{"formula": "K₃SbS₃ (potassium thioantimonite)", "sg": "P2₁3", "xc": "ML-DFT (r2SCAN)", "lattice contribution to the thermal conductivity at 300 K (directional average, single isotope per element, r2SCAN + BTE) [W/mK]": 0.48}
{"formula": "Sr₂Co₂ZrS₅ (strontium cobalt zirconium sulfide)", "sg": "C2/m", "case": "T/K = 300", "xc": "ML-DFT (r2SCAN)", "isotopically pure lattice thermal conductivity [W/mK]": 2.27}
{"formula": "MnPo", "sg": "P4/nmm", "case": "temperature: 300", "xc": "ML-DFT (r2SCAN)", "lattice contribution to the thermal conductivity at 300 K (directional average, single isotope per element, r2SCAN + BTE) [W/mK]": 2.71}
{"formula": "CsCeCdTe₃ (cesium cerium cadmium telluride)", "sg": "Cmcm", "case": "T/K = 300", "xc": "ML-r2SCAN+rVV10", "isotopically pure lattice thermal conductivity [W/mK]": 1.02}
{"formula": "Ca₄SbPO", "sg": "I4mm", "case": "T/K = 300", "xc": "ML-r2SCAN+rVV10", "isotopically pure lattice thermal conductivity [W/mK]": 3.21}
{"formula": "HoCu₃S₃ (holmium copper sulfide)", "sg": "R3̄", "case": "T/K = 300", "xc": "ML-DFT (r2SCAN)", "isotopically pure lattice thermal conductivity [W/mK]": 1.29}
{"formula": "Rb2BaPaS4", "sg": "P2/m", "case": "at 300 K", "xc": "ML-r2SCAN+rVV10", "isotopically pure lattice thermal conductivity [W/mK]": 2.28}
{"formula": "Sr₄Zr₃Ti₃O₁₆ (strontium zirconium titanium oxide)", "sg": "C2", "case": "temperature: 300", "xc": "ML-DFT (r2SCAN)", "lattice contribution to the thermal conductivity at 300 K (directional average, single isotope per element, r2SCAN + BTE) [W/mK]": 2.21}
{"formula": "K₂Tl₂IrO₆ (potassium thallium iridium oxide)", "sg": "Cm", "case": "T/K = 300", "xc": "ML-DFT (r2SCAN)", "isotopically pure lattice thermal conductivity [W/mK]": 1.87}
{"formula": "Ag2CdGeTeS3", "sg": "Cm", "xc": "ML-DFT (r2SCAN)", "lattice contribution to the thermal conductivity at 300 K (directional average, single isotope per element, r2SCAN + BTE) [W/mK]": 0.61}
{"formula": "Sr2Ca2CdB4Se11", "sg": "P-4", "xc": "ML-r2SCAN+rVV10", "lattice contribution to the thermal conductivity at 300 K (directional average, single isotope per element, r2SCAN + BTE) [W/mK]": 0.68}
{"formula": "AlInAgTe₂As", "sg": "I4̄m2", "xc": "ML-r2SCAN+rVV10", "lattice contribution to the thermal conductivity at 300 K (directional average, single isotope per element, r2SCAN + BTE) [W/mK]": 2.08}
{"formula": "Cs2GeTe3", "sg": "C2/m", "case": "at 300 K", "xc": "ML-DFT (r2SCAN)", "isotopically pure lattice thermal conductivity [W/mK]": 0.267}
{"formula": "Sb₃AsS₆", "sg": "Pmc2₁", "xc": "ML-r2SCAN+rVV10", "lattice contribution to the thermal conductivity at 300 K (directional average, single isotope per element, r2SCAN + BTE) [W/mK]": 1.13}
{"formula": "BaYInTe4", "sg": "P4/nbm", "case": "at 300 K", "xc": "ML-r2SCAN+rVV10", "isotopically pure lattice thermal conductivity [W/mK]": 1.32}
{"formula": "ScP₅ (scandium phosphide)", "sg": "P2₁/m", "case": "T/K = 300", "xc": "ML-DFT (r2SCAN)", "isotopically pure lattice thermal conductivity [W/mK]": 9.7}
{"formula": "CaHgTeSe", "sg": "R3m", "xc": "ML-r2SCAN+rVV10", "lattice contribution to the thermal conductivity at 300 K (directional average, single isotope per element, r2SCAN + BTE) [W/mK]": 0.78}
{"formula": "ordered W₀.₈₇₅Mo₀.₁₂₅Se₂", "sg": "P6̄m2", "xc": "ML-r2SCAN+rVV10", "lattice contribution to the thermal conductivity at 300 K (directional average, single isotope per element, r2SCAN + BTE) [W/mK]": 38}
{"formula": "Ca₅In₂P₆ (calcium indium phosphide)", "sg": "Pbam", "xc": "ML-DFT (r2SCAN)", "lattice contribution to the thermal conductivity at 300 K (directional average, single isotope per element, r2SCAN + BTE) [W/mK]": 2.83}
{"formula": "Hg₃(BO₃)₂ (mercury(II) orthoborate)", "sg": "Pmmn", "case": "T/K = 300", "xc": "ML-DFT (r2SCAN)", "isotopically pure lattice thermal conductivity [W/mK]": 2.24}
{"formula": "Nb₃SbS₂₅I₃Cl₇", "sg": "I4mm", "case": "T/K = 300", "xc": "ML-r2SCAN+rVV10", "isotopically pure lattice thermal conductivity [W/mK]": 0.60}
{"formula": "(NH₄)₂MoO₄", "sg": "C2/m", "xc": "ML-DFT (r2SCAN)", "lattice contribution to the thermal conductivity at 300 K (directional average, single isotope per element, r2SCAN + BTE) [W/mK]": 2.15}
{"formula": "NaSr₈LiCaBi₅I₅", "sg": "P1̄", "case": "temperature: 300", "xc": "ML-DFT (r2SCAN)", "lattice contribution to the thermal conductivity at 300 K (directional average, single isotope per element, r2SCAN + BTE) [W/mK]": 0.66}
{"formula": "Sr3Al2O6", "sg": "P1", "case": "at 300 K", "xc": "ML-DFT (r2SCAN)", "isotopically pure lattice thermal conductivity [W/mK]": 2.02}
{"formula": "SnZn₂F₆ (tin zinc fluoride)", "sg": "P2₁/c", "case": "T/K = 300", "xc": "ML-DFT (r2SCAN)", "isotopically pure lattice thermal conductivity [W/mK]": 1.15}
{"formula": "Cs₂LaBiPb₃Se₈", "sg": "P2/c", "case": "T/K = 300", "xc": "ML-DFT (r2SCAN)", "isotopically pure lattice thermal conductivity [W/mK]": 0.57}
{"formula": "Lu₃Bi₃As₂S₆", "sg": "Cm", "xc": "ML-r2SCAN+rVV10", "lattice contribution to the thermal conductivity at 300 K (directional average, single isotope per element, r2SCAN + BTE) [W/mK]": 2.31}
{"formula": "SnGeSeO", "sg": "Pmc21", "xc": "ML-r2SCAN+rVV10", "lattice contribution to the thermal conductivity at 300 K (directional average, single isotope per element, r2SCAN + BTE) [W/mK]": 2.48}
{"formula": "Ba₃V₂O₈ (barium orthovanadate)", "sg": "P2₁/c", "case": "temperature: 300", "xc": "ML-DFT (r2SCAN)", "lattice contribution to the thermal conductivity at 300 K (directional average, single isotope per element, r2SCAN + BTE) [W/mK]": 0.82}
{"formula": "TeCl₄ (tellurium tetrachloride)", "sg": "Pbca", "case": "T/K = 300", "xc": "ML-r2SCAN+rVV10", "isotopically pure lattice thermal conductivity [W/mK]": 0.56}
{"formula": "La₂Y₄ScBiSe₁₂", "sg": "C2/m", "xc": "ML-r2SCAN+rVV10", "lattice contribution to the thermal conductivity at 300 K (directional average, single isotope per element, r2SCAN + BTE) [W/mK]": 1.81}
{"formula": "Ho3TaS7", "sg": "C2221", "case": "at 300 K", "xc": "ML-DFT (r2SCAN)", "isotopically pure lattice thermal conductivity [W/mK]": 1.72}